Hᵢ in YOF [P2₁/c] (at the chemical potential limit most favorable to the defect) was studied in ML-r2SCAN with HSE06 band edges (remark: further charges may be stable), where its formation energy with Fermi level at valence band top (charge -1) equals 5.85 eV.
Within ML-r2SCAN with HSE06 band edges, Pb_Se in Pb₃SeTi₂O₉ [Cm] (at the chemical potential limit most favorable to the defect) (remark: further charges may be stable) is found to have a formation energy with Fermi level at valence band top (charge -1) of 3.67 eV.
F on Te's site in BaCaTe4 [P4/nbm] (in the growth that favours it most) was studied in ML-r2SCAN+rVV10 with HSE06 band edges (remark: further charges may be stable), where its formation energy with Fermi level at valence band top (charge -1) equals 1.61 eV.
Hᵢ in CdBe₂Pt₂O₇ [Pmn2₁] (at the chemical potential limit most favorable to the defect) was studied in ML-r2SCAN with HSE06 band edges (remark: further charges may be stable), where its formation energy with Fermi level at valence band top (charge -1) equals 4.08 eV.
Within ML-r2SCAN with HSE06 band edges, Ti_Ca in Ca₂Al₂Ti₂O₉ [Pbcn] (at the chemical potential limit most favorable to the defect) (remark: further charges may be stable) is found to have a formation energy with Fermi level at valence band top (charge -1) of 6.37 eV.
Vac_Si in K₆FeSi₈ [P-1] (at the chemical potential limit most favorable to the defect) was studied in ML-r2SCAN with HSE06 band edges (remark: further charges may be stable), where its formation energy with Fermi level at valence band top (charge -1) equals 2.58 eV.
Within ML-r2SCAN with HSE06 band edges, Vac_P in K₂TiP₂ [Ibam] (at the chemical potential limit most favorable to the defect) (remark: further charges may be stable) is found to have a formation energy with Fermi level at valence band top (charge -1) of 2.97 eV.
Sb on S's site in Ag2HfS3 [Cmce] (in the growth that favours it most) was studied in ML-r2SCAN+rVV10 with HSE06 band edges (remark: further charges may be stable), where its formation energy with Fermi level at valence band top (charge -1) equals 3.12 eV.